Values estimated by a neural network for materials that may not exist:

Calculations on hafnium(101̄0) (P6₃/mmc) on HZO(101) (P1̄) [baddeleyite (-101)] with ML-r²SCAN+rVV10 with HSE06 band edges (remark: this method failed a lab check) yield an n-type barrier height of 0.83 eV.
With ML-r²SCAN+rVV10 with HSE06 band edges, we obtain for AuZn(100) (Pm3̄m) on gallium phosphide (110) (F4̄3m), fit 2 (remark: this method failed a lab check) an n-type barrier height of 1.43 eV.
Calculations on Ni₃Ge(111) (Pm3̄m) on lithium tantalate (112̄0) (R3c) with ML-r²SCAN+rVV10 with HSE06 band edges (remark: this method failed a lab check) yield an n-type barrier height of 1.41 eV.
Calculations on Ti₅Te₄(110) (I4/m) on barium ditelluride (101) (I4/mcm) with ML-r²SCAN+rVV10 with HSE06 band edges (remark: this method failed a lab check) yield an n-type barrier height of 0.71 eV.